A fitted model's guesses for known or invented materials

ML-r2SCAN with HSE06's shift gives Al-Si-O-N glass (cation ratio Al:Si = 54:46, N/(N+O) = 0.65) (remark: a learned potential made the glass; this method failed a lab check) an estimated Tauc optical gap of 4.68 eV.
ML-r2SCAN with HSE06's shift gives GaGeSiOx glass (Ga:Ge:Si = 51:25:24) (remark: a learned potential made the glass; this method failed a lab check) an estimated Tauc optical gap of 4.14 eV.
ML-r2SCAN with HSE06's shift predicts that amorphous Si46Na31B23 oxynitride with 49% N (remark: a learned potential made the glass; this method failed a lab check) has an estimated Tauc optical gap of 4.96 eV.
ML-r2SCAN with HSE06's shift predicts that AlSrSiOx glass (Al:Sr:Si = 82:11:7) (remark: a learned potential made the glass; this method failed a lab check) has an estimated Tauc optical gap of 5.60 eV.
ML-r2SCAN with HSE06's shift predicts that Hf-Si-Bi-O-N glass (cation ratio Hf:Si:Bi = 53:28:19, N/(N+O) = 0.68) (remark: a learned potential made the glass; this method failed a lab check) has an estimated Tauc optical gap of 3.00 eV.
ML-r2SCAN with HSE06's shift predicts that amorphous Si69Al23Te8 oxynitride with 19% N (remark: a learned potential made the glass; this method failed a lab check) has an estimated Tauc optical gap of 4.75 eV.
ML-r2SCAN with HSE06's shift gives Ge-Si-O-N glass (cation ratio Ge:Si = 94:6, N/(N+O) = 0.5) (remark: a learned potential made the glass; this method failed a lab check) an estimated Tauc optical gap of 3.32 eV.
ML-r2SCAN with HSE06's shift predicts that HfLiGeOx glass (Hf:Li:Ge = 75:19:6) (remark: a learned potential made the glass; this method failed a lab check) has an estimated Tauc optical gap of 5.47 eV.
ML-r2SCAN with HSE06's shift predicts that HfNbTiOx glass (Hf:Nb:Ti = 90:6:4) (remark: a learned potential made the glass; this method failed a lab check) has an estimated Tauc optical gap of 4.49 eV.
ML-r2SCAN with HSE06's shift predicts that TaBOx glass (Ta:B = 76:24) (remark: a learned potential made the glass; this method failed a lab check) has an estimated Tauc optical gap of 4.76 eV.
ML-r2SCAN with HSE06's shift gives Ge–As–Sb–S glass (9 at.% Ge, 3 at.% As, 17 at.% Sb and 71 at.% S) (remark: a learned potential made the glass; this method failed a lab check) an estimated Tauc optical gap of 2.08 eV.
ML-r2SCAN with HSE06's shift predicts that ZrAlYOx glass (Zr:Al:Y = 66:25:9) (remark: a learned potential made the glass; this method failed a lab check) has an estimated Tauc optical gap of 5.26 eV.
ML-r2SCAN with HSE06's shift predicts that amorphous Ta40Hf36Ba24 oxide (remark: a learned potential made the glass; this method failed a lab check) has an estimated Tauc optical gap of 5.11 eV.
ML-r2SCAN with HSE06's shift gives AlPGeOx glass (Al:P:Ge = 61:21:18) (remark: a learned potential made the glass; this method failed a lab check) an estimated Tauc optical gap of 5.31 eV.
ML-r2SCAN with HSE06's shift gives TaHfOx glass (Ta:Hf = 78:22) (remark: a learned potential made the glass; this method failed a lab check) an estimated Tauc optical gap of 4.71 eV.
ML-r2SCAN with HSE06's shift gives BiZnSnOx glass (Bi:Zn:Sn = 75:16:9) (remark: a learned potential made the glass; this method failed a lab check) an estimated Tauc optical gap of 3.00 eV.
ML-r2SCAN with HSE06's shift predicts that TiWSiOx glass (Ti:W:Si = 67:21:12) (remark: a learned potential made the glass; this method failed a lab check) has an estimated Tauc optical gap of 4.05 eV.
ML-r2SCAN with HSE06's shift gives Si–Te–S glass (47 at.% Si, 26 at.% Te and 27 at.% S) (remark: a learned potential made the glass; this method failed a lab check) an estimated Tauc optical gap of 1.61 eV.
ML-r2SCAN with HSE06's shift predicts that Al-Si-B-O-N glass (cation ratio Al:Si:B = 43:33:24, N/(N+O) = 0.3) (remark: a learned potential made the glass; this method failed a lab check) has an estimated Tauc optical gap of 5.42 eV.
ML-r2SCAN with HSE06's shift gives amorphous Sb39P16S11Te34 (remark: a learned potential made the glass; this method failed a lab check) an estimated Tauc optical gap of 0.60 eV.
ML-r2SCAN with HSE06's shift predicts that Zr-La-O-N glass (cation ratio Zr:La = 63:37, N/(N+O) = 0.5) (remark: a learned potential made the glass; this method failed a lab check) has an estimated Tauc optical gap of 2.98 eV.
ML-r2SCAN with HSE06's shift predicts that amorphous Y48N35Al17 oxide (remark: a learned potential made the glass; this method failed a lab check) has an estimated Tauc optical gap of 4.36 eV.
ML-r2SCAN with HSE06's shift gives AlLaHfOx glass (Al:La:Hf = 43:32:25) (remark: a learned potential made the glass; this method failed a lab check) an estimated Tauc optical gap of 5.75 eV.
ML-r2SCAN with HSE06's shift gives TiYAlOx glass (Ti:Y:Al = 65:26:9) (remark: a learned potential made the glass; this method failed a lab check) an estimated Tauc optical gap of 4.23 eV.
ML-r2SCAN with HSE06's shift gives Si-La-B-O-N glass (cation ratio Si:La:B = 54:36:10, N/(N+O) = 0.45) (remark: a learned potential made the glass; this method failed a lab check) an estimated Tauc optical gap of 4.32 eV.
ML-r2SCAN with HSE06's shift gives amorphous Mo51In40Nb9 oxide (remark: a learned potential made the glass; this method failed a lab check) an estimated Tauc optical gap of 3.89 eV.
ML-r2SCAN with HSE06's shift predicts that HfGeLuOx glass (Hf:Ge:Lu = 63:24:13) (remark: a learned potential made the glass; this method failed a lab check) has an estimated Tauc optical gap of 5.27 eV.
ML-r2SCAN with HSE06's shift predicts that amorphous Ta75Si13Ti12 oxide (remark: a learned potential made the glass; this method failed a lab check) has an estimated Tauc optical gap of 4.57 eV.
ML-r2SCAN with HSE06's shift gives amorphous Zr47Hf27Ta26 oxide (remark: a learned potential made the glass; this method failed a lab check) an estimated Tauc optical gap of 4.90 eV.
ML-r2SCAN with HSE06's shift gives amorphous Se oxynitride with 41% N (remark: a learned potential made the glass; this method failed a lab check) an estimated Tauc optical gap of 3.04 eV.
ML-r2SCAN with HSE06's shift predicts that TiZnOx glass (Ti:Zn = 52:48) (remark: a learned potential made the glass; this method failed a lab check) has an estimated Tauc optical gap of 4.04 eV.
ML-r2SCAN with HSE06's shift gives amorphous Al73Ge23Zr4 oxide (remark: a learned potential made the glass; this method failed a lab check) an estimated Tauc optical gap of 4.96 eV.